Predictions of a model fitted to DFT (not first-principles results).

1. GaAsSb (37.5% Sb)/In₀.₆₂₅Al₀.₃₇₅As₀.₈₇₅P₀.₁₂₅ on a (001) InP substrate: ML-HSE06 + spin-orbit coupling (remark: this method failed a lab check) hole barrier from the first layer into the second 0.59 eV
2. Zn2I3Cl3 (space group C2): ML-r²SCANh (remark: without LO-TO splitting) top optical phonon 300 cm-1